ZrYBa2S4 (P2/m, No. 10) by ML-r2SCAN+rVV10 (remark: probably metallic, and in good metals electrons carry most of the heat) → minimum lattice thermal conductivity 0.725 W/(m K)
Ga2CaBa2P4 (Amm2, No. 38) by ML-r2SCAN+rVV10 → minimum lattice thermal conductivity 0.629 W/(m K)